Rough figures, taken from calculations and perturbed at random

Compound, Space group, System, Functional, Remark, Result
polar orthorhombic HfO2, -, 1NN complex of the O_i defect with Si occupying one Hf site, approximate HSE06, -, pair binding energy for a Fermi level at mid-gap 1.05 eV
α-quartz SiO2, P3221, As on Si's site next to C on O's site, approximate HSE06, As_Si–C_O(+4) may not be converged; As_Si–C_O can rearrange into a lower defect; the host may rearrange around As_Si–C_O(+4), reaction energy gain for As_Si(+1) + C_O(+2) + h⁺ → As_Si–C_O(+4) 0.1 eV